Compound & Symmetry & Functional & Remark & Predicted gap slope with log volume [eV] \\
\hline
triclinic Pm$_4$B$_4$O$_{11}$F$_2$ & P$\bar{1}$ & ML-r²SCAN & 4f levels left out & -4.1 \\
cubic Sr(IO$_3$)$_2$ (strontium iodate) & P$\bar{4}$3m & ML-r²SCAN & - & 2.1 \\
triclinic Gd$_3$Dy$_5$O$_{12}$ & P1 & ML-r²SCAN & 4f levels left out & -2.6 \\
monoclinic Li$_3$Ga(PO$_4$)$_2$ & C2/c & ML-r2SCAN+U & - & -6.2 \\
trigonal PbZn$_2$O$_3$ & P$\bar{3}$m1 & ML-r²SCAN & - & 1.3 \\
monoclinic Na$_2$N$_2$O$_5$F$_2$ & C2/c & ML-r²SCAN & - & 0.2 \\
orthorhombic C$_3$F$_6$Te$_2$ & Fdd2 & ML-r2SCAN+rVV10 & - & 1.1 \\
tetragonal SrCdB$_2$O$_5$ & I4$_1$/amd & ML-r2SCAN+U & - & -4.3 \\
trigonal Mg$_2$SnCl$_6$ & P$\bar{3}$1m & ML-r2SCAN+U & - & 3.0 \\
CaTi2Se5 & C2 & ML-r²SCAN & - & 2.6 \\
monoclinic Rh(SeO$_3$)$_2$ & P2$_1$/c & ML-r2SCAN+U & - & 0.2 \\
monoclinic MgCr$_4$Cu$_2$NiO$_{16}$ & Cm & ML-r2SCAN+U & - & 2.2 \\
triclinic SSb$_2$Te$_2$O$_{10}$ & P$\bar{1}$ & ML-r2SCAN+U & - & -1.1 \\
triclinic MnGaO$_3$ & P$\bar{1}$ & ML-r²SCAN & - & 1.0 \\
Rb2Pt(IO3)6 & C2 & ML-r²SCAN & - & -0.6 \\
triclinic BaLi$_2$SiTe$_3$Se & P1 & ML-r2SCAN+rVV10 & - & 2.6 \\
trigonal NaTlPaCl$_6$ & P$\bar{3}$1c & ML-r2SCAN+rVV10 & - & 0.4 \\
trigonal Be$_2$AlGe$_2$N$_5$ & P$\bar{3}$m1 & ML-r²SCAN & - & -6.1 \\
tetragonal ZnCdSe$_2$ & P$\bar{4}$m2 & ML-r2SCAN+rVV10 & - & -2.9 \\
trigonal Al$_7$GeP$_5$Se$_6$ & P$\bar{3}$ & ML-r2SCAN+rVV10 & - & 1.3 \\
triclinic NaPr(SO$_4$)$_2$ & P$\bar{1}$ & ML-r²SCAN & 4f levels left out & -3.1 \\
ZnVO3 & P-1 & ML-r2SCAN+U & - & 1.7 \\
TiGeSnO6 & P42nm & ML-r²SCAN & - & -2.7 \\
rhombohedral Cs$_6$BaTm$_2$Te$_{10}$ & R$\bar{3}$ & ML-r²SCAN & 4f levels left out & 0.9 \\